Surrogate-model predictions

P4/mbm Nb3Si2(100) on Pm-3m TmTl(100) by ML-predicted r2SCAN+rVV10 => work of separation per unit area 3.06 J/m²
cubic MgAg(110)/fcc Rh(111) stack by ML-predicted r2SCAN+rVV10 => work of separation per unit area 3.48 J/m²
orthorhombic Co₂Si(100)/CsCl-type NdHg(110) stack by ML-predicted r2SCAN+rVV10 => work of separation per unit area 3.37 J/m²
Pm-3n Mo3Si(100) on Fm-3m HoS(100) by ML-predicted r2SCAN+rVV10 => work of separation per unit area 2.07 J/m²
Fm-3m Rh(111) on I-42m Cu2CdGeTe4(103) by ML-predicted r2SCAN+rVV10 (remark: this method failed a lab check: work of separation) => work of separation per unit area 2.32 J/m²
Pm-3m HfIr3(111) on Fm-3m Pt(100) by ML-predicted r2SCAN+rVV10 => work of separation per unit area 5.01 J/m²
P-6m2 MoP(10-11) on P63/mmc Ho(10-10) by ML-predicted r2SCAN+rVV10 => work of separation per unit area 3.58 J/m²
CsCl-type PrCd(111)/L10 MnPt(101) stack by ML-predicted r2SCAN+rVV10 => work of separation per unit area 2.8 J/m²
Im-3m Mo(100) on P-6m2 MoP(0001) by ML-predicted r2SCAN+rVV10 => work of separation per unit area 5.38 J/m²
bcc W(110)/monoclinic InTaO₄(010) stack by ML-predicted r2SCAN+rVV10 (remark: this method failed a lab check: work of separation) => work of separation per unit area 2.15 J/m²
L12 VIr₃(100)/Ruddlesden-Popper Ca₃Ti₂O₇(100) stack by ML-predicted r2SCAN+rVV10 (remark: this method failed a lab check: work of separation) => work of separation per unit area 2.36 J/m²
tetragonal AuI(001)/orthorhombic Sr₃As₄(110) stack by ML-predicted r2SCAN+rVV10 => work of separation per unit area 0.35 J/m²